Machine-learning estimates, not calculations

Calculations on I4/mmm In(101) on P21/c MoO2(010) with ML-predicted r²SCAN+rVV10 yield an ideal work of separation of 0.86 J m⁻².

Calculations on K(110) deposited on ZrN(110) with ML-predicted r²SCAN+rVV10 (remark: this method has passed no lab check, and failed one on pairs that react) yield an ideal work of separation of 0.96 J m⁻².

Calculations on CoSn(0001) [P6/mmm] on a ZrGe2(010) [Cmcm] substrate with ML-predicted r²SCAN+rVV10 yield an ideal work of separation of 3.33 J m⁻².

Calculations on Cr2AlC(0001) [P63/mmc] on a VN(100) [Fm-3m] substrate with ML-predicted r²SCAN+rVV10 yield an ideal work of separation of 3.38 J m⁻².

With ML-predicted r²SCAN+rVV10, we obtain for Pm-3m TbZn(100) on Fm-3m Pb(111) an ideal work of separation of 1.98 J m⁻².

Calculations on NbP(103) [I41md] on an AlP(110) [F-43m] substrate with ML-predicted r²SCAN+rVV10 (remark: this method failed a lab check: work of separation) yield an ideal work of separation of 1.14 J m⁻².

Calculations on Fm-3m Cu(100) on P63/mmc Sr(10-11) with ML-predicted r²SCAN+rVV10 yield an ideal work of separation of 1.86 J m⁻².

Calculations on TaSb2(001) [C2/m] on an AlInAs2(112) [P-4m2] [zincblende (110)] substrate with ML-predicted r²SCAN+rVV10 (remark: this method failed a lab check: work of separation) yield an ideal work of separation of 1.74 J m⁻².

Calculations on ZrGeO4(001) [I41/a] on an InSe(0001) [R3m] substrate with ML-predicted r²SCAN+rVV10 yield an ideal work of separation of 0.34 J m⁻².

Calculations on Fm-3m YP(100) on Cmcm LaRh(010) with ML-predicted r²SCAN+rVV10 yield an ideal work of separation of 1.47 J m⁻².

Calculations on Ta(110) [Im-3m] on a TaAs2(20-1) [C2/m] substrate with ML-predicted r²SCAN+rVV10 yield an ideal work of separation of 4.61 J m⁻².

With ML-predicted r²SCAN+rVV10, we obtain for Au(111) [Fm-3m] on a SrPd5(10-10) [P6/mmm] substrate an ideal work of separation of 2.59 J m⁻².

With ML-predicted r²SCAN+rVV10, we obtain for Ti8C5(01-12) [R-3m] on a V(110) [Im-3m] substrate an ideal work of separation of 4.16 J m⁻².

With ML-predicted r²SCAN+rVV10, we obtain for Pt(001) deposited on TaN-ended Ta2N(−12−11) (remark: this method has passed no lab check, and failed one on pairs that react) an ideal work of separation of 5.37 J m⁻².

With ML-predicted r²SCAN+rVV10, we obtain for Pnma YAlO3(001) on Pnma CaTiO3(001) an ideal work of separation of 3.37 J m⁻².

With ML-predicted r²SCAN+rVV10, we obtain for TaAs2(20-1) [C2/m] on a Na2S(111) [Fm-3m] substrate (remark: this method failed a lab check: work of separation) an ideal work of separation of 0.41 J m⁻².

Calculations on Fm-3m Ni(111) on Cmcm ZrSi2(021) with ML-predicted r²SCAN+rVV10 yield an ideal work of separation of 3.65 J m⁻².

With ML-predicted r²SCAN+rVV10, we obtain for MgCu2(110) [Fd-3m] on a TaSe3(001) [P21/m] substrate an ideal work of separation of 1.61 J m⁻².

Calculations on C2/m NbTe2(20-1) on Pnma Sr2Sn(100) with ML-predicted r²SCAN+rVV10 (remark: this method failed a lab check: work of separation) yield an ideal work of separation of 1 J m⁻².

With ML-predicted r²SCAN+rVV10, we obtain for PtCoO2(01-12) [R-3m] on a GaAs(110) [F-43m] substrate (remark: this method failed a lab check: work of separation) an ideal work of separation of 0.99 J m⁻².

With ML-predicted r²SCAN+rVV10, we obtain for Ce(001) deposited on LiF(001) (remark: this method failed a lab check: a work of adhesion's change between two substrates) an ideal work of separation of 0.37 J m⁻².

Calculations on P-6m2 WN(10-10) on Pnnm FeAs2(101) with ML-predicted r²SCAN+rVV10 (remark: this method failed a lab check: work of separation) yield an ideal work of separation of 1.73 J m⁻².

With ML-predicted r²SCAN+rVV10, we obtain for AlInAs2(001) [P-4m2] [zincblende (100)] on a SnO(001) [P4/nmm] substrate an ideal work of separation of 0.29 J m⁻².

Calculations on Al4C3(0001) [R-3m] on an AuBr(001) [P42/ncm] substrate with ML-predicted r²SCAN+rVV10 yield an ideal work of separation of 0.33 J m⁻².

With ML-predicted r²SCAN+rVV10, we obtain for Y3Ge5(010) [Fdd2] on a DyH2(110) [Fm-3m] substrate an ideal work of separation of 1.43 J m⁻².

With ML-predicted r²SCAN+rVV10, we obtain for ZrTe(10-10) [P-6m2] on a Ti2O3(11-20) [R-3c] substrate an ideal work of separation of 0.42 J m⁻².

With ML-predicted r²SCAN+rVV10, we obtain for ZnPdF6(01-12) [R-3] on a Bi2MgO6(101) [P42/mnm] substrate an ideal work of separation of 0.79 J m⁻².

With ML-predicted r²SCAN+rVV10, we obtain for RbYS2(0001) [R-3m] on a NdOCl(001) [P4/nmm] substrate an ideal work of separation of 0.18 J m⁻².

With ML-predicted r²SCAN+rVV10, we obtain for CaS(100) [Fm-3m] on a CdTe(100) [F-43m] substrate an ideal work of separation of 0.43 J m⁻².

With ML-predicted r²SCAN+rVV10, we obtain for CuAu(101) deposited on NiSi(210) (remark: this method has passed no lab check, and failed one on pairs that react) an ideal work of separation of 2.61 J m⁻².

Calculations on CoGe(100) [C2/m] on a V3Sn(100) [Pm-3n] substrate with ML-predicted r²SCAN+rVV10 yield an ideal work of separation of 3.99 J m⁻².

With ML-predicted r²SCAN+rVV10, we obtain for P3121 GaPO4(0001) on P63/mmc MnTe(10-12) an ideal work of separation of 1.33 J m⁻².